Estimated by a model fitted to DFT

Task: estimate the estimated r²SCAN+rVV10 result for I-42m Cu2CdSnTe4(101) on Cmcm CaSO4(100).
Answer: work of separation 0.2 J m-2

Task: estimate the estimated r²SCAN+rVV10 result for Immm V3B4(001) on P63/mmc Er(10-10).
Answer: work of separation 3.5 J m-2

Q: What does estimated r²SCAN+rVV10 give for tetragonal niobium arsenide (001)/rhombohedral barium hexafluorostannate (01-12) (remark: this method failed a lab check: work of separation)?
A: The work of separation is 2.3 J m-2.

Q: What does estimated r²SCAN+rVV10 give for cubic rubidium fluoride (100)/tetragonal copper(I) sulfide (101)?
A: The work of separation is 0.4 J m-2.

Q: What does estimated r²SCAN+rVV10 give for cubic lanthanum tristannide (100)/tetragonal dimolybdenum nitride (001)?
A: The work of separation is 2.2 J m-2.

Q: What does estimated r²SCAN+rVV10 give for I4/mcm Nb5Si3(101) on P63/mmc LiNbO2(0001) (remark: this method failed a lab check: work of separation)?
A: The work of separation is 1.3 J m-2.

Q: What does estimated r²SCAN+rVV10 give for P-42m AgIn5Se8(001) on Fd-3m Si(100)?
A: The work of separation is 1.1 J m-2.

Q: What does estimated r²SCAN+rVV10 give for tetragonal dinickel boride (110)/orthorhombic molybdenum trioxide (100) (remark: this method failed a lab check: work of separation)?
A: The work of separation is 1.7 J m-2.

Q: What does estimated r²SCAN+rVV10 give for Fm-3m YH2(111) on I-42d MgGeP2(110) (remark: this method failed a lab check: work of separation)?
A: The work of separation is 1.7 J m-2.

Q: What does estimated r²SCAN+rVV10 give for orthorhombic RbO(011)/rhombohedral cadmium chloride (0001)?
A: The work of separation is 0.2 J m-2.

Q: What does estimated r²SCAN+rVV10 give for tetragonal iridium oxide (100)/tetragonal hafnium oxide (001) (remark: this method failed a lab check: work of separation)?
A: The work of separation is 2.5 J m-2.

Q: What does estimated r²SCAN+rVV10 give for hexagonal trititanium aluminide (0001)/cubic PdCu3(110)?
A: The work of separation is 4.2 J m-2.

Q: What does estimated r²SCAN+rVV10 give for C2/c MgGeO3(110) on Pnma SrIn2O4(101)?
A: The work of separation is 0.9 J m-2.

Task: estimate the estimated r²SCAN+rVV10 result for cubic barium stannate (110)/tetragonal barium calcium tungstate (110).
Answer: work of separation 1.1 J m-2

Q: What does estimated r²SCAN+rVV10 give for orthorhombic zinc germanium nitride (010)/cubic beryllium selenide (110)?
A: The work of separation is 0.7 J m-2.

Task: estimate the estimated r²SCAN+rVV10 result for a film of cobalt(0001) on Ta-terminated tantalum nitride (10−12) (tungsten carbide structure) (remark: this method has passed no lab check, and failed one on pairs that react).
Answer: work of separation 4.3 J m-2

Task: estimate the estimated r²SCAN+rVV10 result for cubic gallium phosphide (100)/tetragonal terbium oxytelluride (102).
Answer: work of separation 1 J m-2

Task: estimate the estimated r²SCAN+rVV10 result for tetragonal Zr2Ni(101)/cubic scandium monosulfide (100).
Answer: work of separation 1.7 J m-2

Task: estimate the estimated r²SCAN+rVV10 result for orthorhombic vanadium monoboride (010)/cubic hafnium oxide (111) (remark: this method failed a lab check: work of separation).
Answer: work of separation 2.4 J m-2

Task: estimate the estimated r²SCAN+rVV10 result for a film of palladium(001) on pentamolybdenum trisilicide (101) (W5Si3 structure) (remark: this method has passed no lab check, and failed one on pairs that react).
Answer: work of separation 4.3 J m-2

Q: What does estimated r²SCAN+rVV10 give for I41/amd TiO2(101) on R-3c LaAlO3(10-14)?
A: The work of separation is 1.5 J m-2.

Q: What does estimated r²SCAN+rVV10 give for cubic HoMg(100)/tetragonal strontium molybdate (001) (remark: this method failed a lab check: work of separation)?
A: The work of separation is 2.6 J m-2.

Q: What does estimated r²SCAN+rVV10 give for a film of zirconium(0001) on VSi-terminated trivanadium silicide (001) (A15 structure) (remark: this method has passed no lab check, and failed one on pairs that react)?
A: The work of separation is 4.2 J m-2.

Q: What does estimated r²SCAN+rVV10 give for cubic Ni3Ge(111)/cubic gallium antimonide (111)A (remark: this method failed a lab check: work of separation)?
A: The work of separation is 1.8 J m-2.